Values estimated by a neural network for materials that may not exist (not simulated directly)

Task: estimate the ML-r2SCAN+rVV10 with HSE06 band edges result for P42/mnm RuO2(110) on Cmc21 Bi2SiO5(100), fit 3 (remark: this method failed a lab check).
Answer: electron barrier 1.72 eV